Rough figures, taken from calculations and perturbed at random

CoSi2, Pd_Co with a neighbouring V_Co, fluorite-type
functional: approximate r2SCAN
long-range migration barrier (in all three dimensions): 2.53 eV

LaAlO3, +1 state of In in interstitial configuration, rhombohedral
functional: approximate HSE06
remark: r2SCAN's barrier changed by -0.31 eV from the smaller supercell to the larger, so it may not be converged in the cell's size
rate-limiting migration barrier (within the (0 0 1) plane): 0.5 eV

MgO in Fm-3m, migration of interstitial fluorine, rock-salt, charge -1
functional: approximate r2SCAN
migration barrier (in all three dimensions): 0.42 eV

Si3N4, -2 state of S atom at an interstitial site, β-phase
functional: approximate HSE06
diffusion barrier (along [0 0 1]): 0.52 eV

HfO2 in Pca21, C interstitial with charge -2, polar orthorhombic
functional: approximate r2SCAN
migration enthalpy (along [0 0 1]): 1.39 eV

Sc2O3 in Ia-3, La migration by the vacancy mechanism, bixbyite, on Sc's site, paired with a vacancy of Sc, charge -3
functional: approximate r2SCAN
migration barrier (in all three dimensions): 2.5 eV

WS2 in P63/mmc, B migration by the interstitial mechanism, bulk 2H, charge -1
functional: approximate HSE06
activation energy for migration (within the (0 0 1) plane): 1.87 eV

Hf0.5Zr0.5O2 in hafnia's polar orthorhombic form, with Hf and Zr in alternate (001) planes, B(i), q = -1
functional: approximate r2SCAN
migration barrier (along [0 0 1]): 1.7 eV

rutile SnO2, +6 state of W on interstitial sites
functional: approximate r2SCAN
remark: r2SCAN's barrier changed by -0.32 eV from the smaller supercell to the larger, so it may not be converged in the cell's size; In r2SCAN another form that isn't compact lies up to 0.2 eV below the one that the barrier counts from; The lowest form's or the saddle's largest moves, in the smaller cell and then in HSE06, add up to over 0.8 Å, so HSE06's value is less sure
diffusion barrier (within the (0 0 1) plane): 1.56 eV

GaP in F-43m, C_int with charge +2, zinc-blende
functional: approximate HSE06
rate-limiting migration barrier (in all three dimensions): 1.78 eV

GaSb, interstitial Mg atom carrying total charge +2, zinc-blende
functional: approximate r2SCAN
long-range migration barrier (in all three dimensions): 1.06 eV

germanium, interstitial Ta atom with charge +1, unpaired electrons: 2
functional: approximate r2SCAN
energy barrier for diffusion (excluding formation) (in all three dimensions): 0.85 eV

InP, Cl interstitial carrying total charge +1, zinc-blende
functional: approximate r2SCAN
migration barrier (in all three dimensions): 0.7 eV

GaAs in F-43m, P_As–V_As pair with charge +1, zinc-blende
functional: approximate r2SCAN
long-range migration barrier (in all three dimensions): 3.14 eV

Cu in Fm-3m, Au substituting Cu and migrating via a Cu vacancy, fcc
functional: approximate r2SCAN
activation energy for migration (in all three dimensions): 0.54 eV

BN in P63/mmc, substitutional F on the N sublattice diffusing with a N vacancy with charge +3, hexagonal
functional: approximate HSE06
remark: r2SCAN's barrier changed by -0.39 eV from the smaller supercell to the larger, so it may not be converged in the cell's size; The guest and the vacancy have formal charges of one sign, so they may repel, and be kept together only by the definition; At the highest saddle the closed shell isn't the lowest electronic state
hopping barrier for long-range diffusion (in all three dimensions): 4.46 eV

tetragonal SrTiO3, diffusing Hf interstitials in charge state +3, unpaired electrons: 1
functional: approximate HSE06
energy barrier for diffusion (excluding formation) (in all three dimensions): 2.86 eV

rhombohedral LiTaO3, interstitial Si, q = +4
functional: approximate r2SCAN
migration energy (in all three dimensions): 2.39 eV

fcc Au, Ti substituting Au and migrating via a Au vacancy
functional: approximate r2SCAN
diffusion barrier (in all three dimensions): 0.71 eV

La2O3 in P-3m1, Si interstitial with charge 0, hexagonal
functional: approximate r2SCAN
migration barrier (within the (0 0 1) plane): 0.63 eV

Al2O3, Zr_Al–V_Al complex [-2], corundum
functional: approximate r2SCAN
kinetic barrier to long-range diffusion (in all three dimensions): 2.63 eV

ZrSiO4 in I41/amd, Au interstitial with charge +1, zircon-type
functional: approximate r2SCAN
kinetic barrier to long-range diffusion (along [0 0 1]): 0.24 eV

ZnS in F-43m, Mo(i)^+3, zinc-blende, unpaired electrons: 3
functional: approximate HSE06
rate-limiting migration barrier (in all three dimensions): 1.58 eV

3C-SiC, Zr in interstitial configuration carrying total charge +2
functional: approximate r2SCAN
remark: If the spin changes on the way, to 2 unpaired electrons, the barrier in r2SCAN could be as low as 1.84 eV
migration barrier (in all three dimensions): 2.24 eV